Output of a DFT surrogate for materials that may not exist

## hexagonal Co$_3$Zr$_2$Si (P6$_3$/mmc, hexagonal), (0001) facet
an ML model of the study of adsorption in HSE06+D4 (starting from r²SCAN+rVV10's structures) results
HSE06-D4 adsorption energy of COOH: -2.64 eV

## Sr2Mg3Si4 (C2/m), (001) surface
ML-DFT (r2SCAN) results
specific surface energy: 0.76 J/m2